Estimates, from a fitted model

For each compound: ML-estimated bulk modulus B [gigapascals]; ML-estimated average volume per atom [Å³]
PdGeF6, 28.4 12.69
Mn15Ge26, 91 14.87
Cs3AlSnH10, 13.5 19.00
Dy4Bi3, 65 28.7
Sm2Hf2O7, 175 13.51
Yb2Pb2O7, 167 13.36
Ni2Be3N, 196 8.32
CaCoH5, 43.8 9.05